Learned estimates of DFT results (not simulated directly)

| Compound | Space group | Case | Functional | Remark | Result |
|---|---|---|---|---|---|
| a-Ge₁₉Si₁₇S₆₄ | - | - | ML-r²SCAN+D3 | a learned potential made the glass | estimated band gap (tail states excluded) 2.53 eV |
| amorphous Nb58B42 oxide | - | - | ML-r²SCAN+rVV10 | a learned potential made the glass | mass per unit volume 3.48 g/cm³ |
| Rh₂TiN₂ | R3̄m, #166 | neutral Rh vacancy, Rh-rich | ML-r2SCAN | - | formation energy E_f 0.49 eV |
| platinum diselenide | Pbca, #61 | at a temperature of 300 K | ML-r²SCAN+rVV10 | - | κ_L (isotopically pure) 20.1 W/m-K |
| ZnHf | Pm3̄m, #221 | interstitial Zn diffusion, path: the easiest | ML-r²SCAN on a learned potential's paths | - | E_m 0.22 eV |
| Co₂MnRb₂S₆ | C2/m, #12 | - | ML-r2SCAN | - | m_h* 2.25 m_0 |
| BiTlKF₆ | Cmmm, #65 | - | ML-r2SCAN | without LO-TO splitting | highest phonon wavenumber at q = 0 (without LO–TO splitting) 417 cm⁻¹ |
| Sn₃Mg₄CN₈ | P1, #1 | - | ML-r2SCAN | - | G-modulus 51 GPa |
| ZrPt₇Ba₈Te₈O₄₈(21̄1̄2) | P312, #149 | from the bulk band edges | ML-r2SCAN | - | valence band maximum below the vacuum level 6.03 eV |
| Y₅S₈(201̄) | C2/m, #12 | - | ML-r²SCAN+rVV10 | - | surface energy γ 0.57 J/m² |
| indium monosulfide | R3̄m, #166 | S vacancy | ML-DD-RSH-CAM | further charges may be stable | charge-state transition level (0/+) referenced to the VBM 0.80 eV |
| AgCd2InSe4 | I-42m | Li on Cd's site, in the growth that favours it most | ML-r²SCAN+rVV10 with HSE06 band edges | further charges may be stable | formation energy ΔE_f with the Fermi level at the center of the bandgap 0.41 eV |